Within ML-r²SCAN+rVV10, C14H9O10Te2Ce [P-1, triclinic] is found to have a net magnetic moment of 0.036 μB/atom. Within ML-PBE0, BaNb2O4 [Pbcm] is found to have a net magnetic moment of 0.000 μB/atom.